{"formula": "FrYO2", "sg": "R-3m", "xc": "ML-r²SCANh", "formation energy [eV per atom]": -2.9}
{"formula": "ferroelectric orthorhombic HfO2(100) covered by tetragonal GeO2(110), lattice match 2", "xc": "ML-r²SCAN+rVV10 with HSE06 band edges", "valence offset (film less substrate) [eV]": 0.3}
{"formula": "Fe32Ni32B36 glass", "xc": "ML-DFT (r2SCAN)", "remark": "a learned potential made the glass; the modulus is about 15% above a fully relaxed glass's", "Young's modulus [GPa]": 187}
{"formula": "Gd2MgO6", "sg": "P212121", "case": "(120) surface", "xc": "ML-DFT (r2SCAN)", "adsorption energy of O by r2SCAN [eV]": 1.7}
{"formula": "a-ZrO2 with a Ba3Pt metal gate", "xc": "ML-DFT (r2SCAN)", "remark": "a learned potential made the glass; this method failed a lab check", "effective work function [eV]": 3.5}
{"formula": "a-Dy0.8Mg0.2O1.4/GaAs", "xc": "ML-r²SCAN with hybrid band edges", "remark": "a learned potential made the glass; this method failed a lab check; 4f levels left out", "electron barrier [eV]": 1.7}
{"formula": "TlCr3S5", "sg": "C2/m", "xc": "ML-r²SCAN+rVV10, without spin-orbit coupling, averaged at 300 K, over all directions", "mean hole mass [mₑ]": 1.7}
{"formula": "amorphous La59Si41 oxynitride with 26% N", "xc": "ML-r²SCAN+rVV10", "remark": "a learned potential made the glass", "Young's modulus [GPa]": 87}
{"formula": "Nb6Bi6RuO12", "sg": "P4/mbm", "xc": "ML-DFT (r2SCAN)", "formation energy [eV per atom]": -1.8}
{"formula": "Ag host with Fe solute at T = 600 K", "xc": "ML-DFT (r2SCAN)", "free energy of segregation to grain boundaries [eV]": -0.1}
{"formula": "Nb(110) on top of CaMoO4(001)", "xc": "ML-r²SCAN+rVV10 with HSE06 band edges", "electron barrier [eV]": 0.6}
{"formula": "V2O3(SeO3)2", "sg": "P21/c", "case": "Cl replacing O", "xc": "ML-r²SCAN+rVV10 with HSE06 band edges", "remark": "further charges may be stable", "transition level above valence band (+1/0) [eV]": 2.4}
{"formula": "Pd2OCl2", "sg": "P41212", "case": "(211) facet, from the bulk band edges", "xc": "ML-DFT (r2SCAN)", "ionization energy [eV]": 6.4}
{"formula": "Mg3V3Fe2Co9Pt4", "sg": "C2/m", "xc": "ML-DFT (r2SCAN)", "formation energy [eV per atom]": -0.2}
{"formula": "rocksalt NpAs", "case": "(210) facet", "xc": "ML-DFT (r2SCAN)", "work function [eV]": 3.5}
{"formula": "RuTeS", "sg": "Pbca", "xc": "ML-DFT (r2SCAN)", "predicted band gap [eV]": 0.8}
{"formula": "Cr2FePd8", "sg": "C2/m", "xc": "ML-r²SCAN, quasi-harmonic to first order", "mean linear thermal expansion at 300 K by r2SCAN [10⁻⁶/K]": 13}
{"formula": "film of Ti8C5(01-12) on SnTe2(110) [P42/mnm]", "xc": "ML-r²SCAN+rVV10", "remark": "this method failed a lab check", "work of separation [J/m²]": 2.1}
{"formula": "amorphous SiO2/HfO2 gate stack with 50% In–50% P oxide dipole layer", "xc": "ML-DFT (r2SCAN)", "remark": "a learned potential made the glass; this method failed a lab check; the HfO2 is largely crystalline", "threshold shift [V]": -0.26}
{"formula": "LiFeSe2", "sg": "I-42d", "case": "absolute temperature 300 K", "xc": "ML-r²SCAN+rVV10", "isotopically pure lattice thermal conductivity [W/(m K)]": 8}
{"formula": "amorphous Hf66W34 oxide", "xc": "ML-r²SCAN+rVV10", "remark": "a learned potential made the glass", "formation energy [eV/atom]": -3.1}
{"formula": "amorphous C87Y13 at 3.235 g/cm³", "xc": "ML-r²SCAN+rVV10", "remark": "a learned potential made the glass", "formation energy [eV/atom]": 0.4}
{"formula": "SmAgUO5", "sg": "P212121", "xc": "ML-DFT (r2SCAN)", "electron effective mass [electron masses]": 32}
{"formula": "film of Cu(110) on ThSiO4(110)", "xc": "ML-r²SCAN+rVV10", "remark": "this method failed a lab check", "work of separation [J/m²]": 1.0}